| crystal | theory | remark | separation work [J/m^2] |
|---|---|---|---|
| O-terminated PtCoO2 (01−11) (delafossite structure) covered by Pb (001) | ML-r²SCAN+rVV10 | this method failed a lab check | 1.53 |